compound, space group, theory, Debye temp. (from avg. phonon frequency) [K]
Pb2ZrSe4, Pbam, ML-r²SCAN+rVV10, 210
Sb2O2(SO4), P21212, ML-r²SCAN+rVV10, 814